Estimates, from a fitted model

# ML-estimated Debye temperature Θ_D [K]
YbIn3Ni (Cmmm) is 216
SnNi3Ca is 273
Zr3AlIn0.25NC0.75 is 493
V6Al6Gd is 501
TaNi2Sn is 216
Rh2LaGe2 is 314
La5S7 is 288
PbLa2 is 168
KAsCd is 217
Re0.51Mo0.49 is 377
GeNbOAuZr is 295
Te0.2Ti3.8Ni2O is 420
Sc2Cu9Pr is 289
Ca0.1Sr0.9Pd3P is 226
Co0.85V1.99W0.01S4 is 391
Ga2Pd2YC is 294